A fitted model's guesses for materials that may not exist (not first-principles results).

Calculations on LuIrSn4 [Cmmm, no. 65] with ML-r²SCAN yield a shear-wave speed c_s of 2.0 km/s.
Calculations on ScRh2SbP [Pna2_1, no. 33] with ML-r²SCAN yield a ρ·λ of 29 ×10⁻¹⁶ Ω m².
With ML-r²SCAN, we obtain for Nb4InSnCu2 [C222_1, no. 20] a R at the reflectance dip of 49 %.
Calculations on Ca2Cu4Hf3Ge [P-4m2] with ML-r²SCAN yield a maximum ρλ over the transport axes of 67 ×10⁻¹⁶ Ω m².
With ML-r²SCAN, we obtain for Zr3Sc2SiO2 [Pmmm, no. 47] a minimum principal-axis bare plasma energy ħω_p,min of 2.5 eV.
With ML-r2SCAN+rVV10, we obtain for Bi7Br3 [P-3, no. 147] a volumetric mass density of 7.8 g/cm³.
With ML-r²SCAN, we obtain for Ta4RuCu [P-3m1, no. 164] a T_D of 302 K.
With ML-r²SCAN, we obtain for Ni8Ga2Si [P321, no. 150] an electronic density of states at the Fermi level N(E_F) of 0.7 per eV per atom.